Estimates for ideal, clean interfaces

When the B1 LiF (100)/cubic Cu3NbSe4 (100) interface is calculated with estimated r2SCAN+rVV10, the work of separation is 0.4 J/m².
When the monoclinic Cu6Sn5 (001)/body-centered cubic Ta (110) interface is calculated with estimated r2SCAN+rVV10, the work of separation is 3.3 J/m².
We ran estimated r2SCAN+rVV10 on the TiSi2 (021) [Cmcm]/orthorhombic perovskite GdGaO3 (100) interface (remark: this method failed a lab check: work of separation) and found that its work of separation is 1.5 J/m².
When the tetragonal CuBSe2 (103)/orthorhombic PbO (100) interface is calculated with estimated r2SCAN+rVV10, the work of separation is 0.3 J/m².
When the hexagonal YB2 (10-11)/skutterudite IrSb3 (110) interface is calculated with estimated r2SCAN+rVV10 (remark: this method failed a lab check: work of separation), the work of separation is 2.3 J/m².
When the hexagonal WC (10-10)/hexagonal MoC (11-20) interface is calculated with estimated r2SCAN+rVV10, the work of separation is 4.9 J/m².
When the tetragonal YSi2 (001)/tetragonal CuAu (001) interface is calculated with estimated r2SCAN+rVV10, the work of separation is 3.9 J/m².
When Nb (110)/ReB2 (11−20) is calculated with estimated r2SCAN+rVV10 (remark: this method has passed no lab check, and failed one on pairs that react), the work of separation is 5.3 J/m².
When the hexagonal Ta4AlC3 (0001)/CsCl-type TiTc (100) interface is calculated with estimated r2SCAN+rVV10, the work of separation is 5.3 J/m².
We ran estimated r2SCAN+rVV10 on the B2 TbZn (100)/orthorhombic K2Se3 (010) interface (remark: this method failed a lab check: work of separation) and found that its work of separation is 2.9 J/m².
We ran estimated r2SCAN+rVV10 on the face-centered cubic Pt (111)/cubic spinel ZnAl2S4 (100) interface (remark: this method failed a lab check: work of separation) and found that its work of separation is 1.9 J/m².
We ran estimated r2SCAN+rVV10 on the orthorhombic InGaN2 (100) [wurtzite (11-20)]/cubic SiGe (110) interface and found that its work of separation is 2.1 J/m².
We ran estimated r2SCAN+rVV10 on K (110)/IrO2 (101) (remark: this method has passed no lab check, and failed one on pairs that react) and found that its work of separation is 1.5 J/m².
When the γ-Ni (110)/trigonal SrGeTeO6 (0001) interface is calculated with estimated r2SCAN+rVV10 (remark: this method failed a lab check: work of separation), the work of separation is 0.5 J/m².
When the NiAs-type RhTe (10-10)/orthorhombic Au2O3 (110) interface is calculated with estimated r2SCAN+rVV10 (remark: this method failed a lab check: work of separation), the work of separation is 2.2 J/m².
We ran estimated r2SCAN+rVV10 on the cubic HfB12 (111)/zinc-blende BN (111)B interface (remark: this method failed a lab check: work of separation) and found that its work of separation is 4.6 J/m².